At the ML-r2SCAN+rVV10 and HSE06 level, BeMnGa<sub>4</sub>Se<sub>8</sub> (space group P-4) shows a piezoelectric coefficient d<sub>33</sub> maximized over crystal orientation of 1.5 pC/N.